Approximate values: calculated results with some random noise added.

For the 3D migration barrier for vacancy-assisted diffusion of substitutional lanthanum on aluminum sites in AlAs (3- charge state), the approximate r2SCAN value is about 2.78 eV.
Next is interstitial F at the Si0.5Ge0.5/Ge(001) interface (1.55×10¹⁴ per cm²) (remark: the alloy is an ordered stand-in), where approximate HSE06 puts the interface segregation energy with respect to a bulk-like site in Si0.5Ge0.5 at about -0.05 eV.
The table lists the approximate r2SCAN lowest energy found relative to the nearest-neighbour configuration for defects 5.13 Å apart in charge state +4 for the (Mo(In)–Zr(In)) defect complex in bixbyite In2O3 as about -0.28 eV.
Approximate PBE0 (+1/0) donor level above the valence band for the (v(Sn)–H(i)) defect complex in rutile SnO2 (remark: v_Sn–H_i(+1) can rearrange into a lower defect; the host may rearrange around v_Sn–H_i(+1); the host may rearrange around v_Sn–H_i(0); v_Sn–H_i can rearrange into a lower defect): 1.1 eV.
Checked the approximate HSE06 (Ansatz, unrelaxed) energy of segregation from the bulk for As_Si at the a-Ti0.50Si0.50/Si contact (plane 4, site 6, 4 Si neighbours, wide sample 6) and got -0.69 eV.
With the approximate r2SCAN functional, the [0 0 1] migration barrier for Au(i) diffusion in rutile GeO2 (P42/mnm, 3+ charge state) works out to about 0.8 eV.
The VBO (hole barrier) that approximate r²SCAN with hybrid band edges assigns to an a-Ca0.7Ta0.3O1.45 gate dielectric on GaN (remark: a learned potential made the glass) is about 1.12 eV.
The approximate HSE06+SOC functional places the electron barrier from the first layer into the second layer for the interface of Cd0.25Mg0.75S0.625Se0.375 with InGaAs (50% In) grown on InP(110) (remark: this method failed a lab check: barrier for electrons) at about -0.6 eV.
What does approximate r²SCAN+rVV10 with HSE06 band edges give for the n-type barrier height of CuAu(101) deposited on AlPO4(10−12)? about 3.2 eV.
For the As dopant occupying void site 3, surrounded by 3 Ti, 3 Ge and 2 Si atoms, in the film of amorphous-Ti0.50(Si,Ge)0.50-on-Si0.5Ge0.5 contact sample 5, we find the approximate r²SCAN (VASP, relaxed) energy of segregation from the bulk to be 0.1 eV.
Turning to Be substituting for Ge or Si at the interface between Si0.5Ge0.5 and the Ge(001) substrate (1.55×10¹⁴ per cm²) (remark: the alloy is an ordered stand-in), the approximate r2SCAN dopant segregation energy (interface minus Ge bulk) amounts to about 0.17 eV.
Approximate HSE06 migration barrier within the (0 0 1) plane for vacancy-assisted diffusion of substitutional chlorine on oxygen sites in corundum Al2O3 (R-3c, 1+ charge state) (remark: At the highest saddle the closed shell isn't the lowest electronic state): about 5.06 eV.
Modelling Sb in place of N at the interface of Al0.25Ga0.75N on GaN(0001) (2.85×10¹⁴ per cm²) with approximate HSE06, one finds that the interface segregation energy with respect to a bulk-like site in Al0.25Ga0.75N is about -0.44 eV.
The approximate r2SCAN prediction for the energy at the top of the highest solute-atom jump of vacancy-assisted diffusion of substitutional copper on ruthenium sites in Ru is 1.33 eV.
The approximate r²SCAN+rVV10 with HSE06 band edges value of the hole barrier from the film into the substrate for P63/mmc MoS2(0001) on R-3m KNdS2(0001) (remark: 4f levels left out) is about -0.92 eV.
Note on the La impurity in Ta at T = 650 K: segregation free energy at grain boundaries (ΔF_seg) with approximate r2SCAN is about -1.3 eV.
